In0.125Al0.875As0.375P0.625/Al0.875Ga0.125As0.75Sb0.25 interface on a (001) InP substrate
functional: ML-HSE06 with spin–orbit coupling
remark: this method failed a lab check
valence band step from the second layer to the first layer: -0.38 eV

orthorhombic CdNa2O4Si (Pma2), native Na interstitial
functional: ML-r2SCAN with HSE06 band edges
remark: further charges may be stable
acceptor ionization energy (1−/0): 4.12 eV

orthorhombic AgCa2Ni2 (Immm), (015)-oriented surface
functional: ML-RPBE
RPBE adsorption energy of S: -2.42 eV

Zr3SiN2 (C2/c)
functional: ML-DFT (r2SCAN)
formation enthalpy: -1.47 eV atom⁻¹

monoclinic ClCuP4Se3 (P2_1/c), (10-2)-oriented surface
functional: ML-r2SCAN+rVV10
surface energy: 0.17 J m⁻²

Ba4GdMn2NO11 (Aem2), (311) surface, from the bulk band edges
functional: ML-hybrid DFT (HSE06)
ionisation energy: 5.48 eV

monoclinic FeH3C4PO4 (Cc)
functional: ML-r2SCAN+rVV10
predicted energy gap: 3.33 eV

Cu2MgGeTe2S2 (Fmm2)
functional: ML-DFT (r2SCAN)
G-modulus: 24.4 GPa